A fitted model's guesses

ML-r2SCAN+rVV10 gives B-type pentoxide-type Nb2O5(100) covered by Ni(111) (remark: this method failed a lab check) a work of interfacial separation per unit area of 1.28 J m⁻².
ML-r2SCAN+rVV10 predicts that B-type pentoxide-type Ta2O5(110) covered by RuAl(110) (remark: this method failed a lab check) has a work of interfacial separation per unit area of 1.33 J m⁻².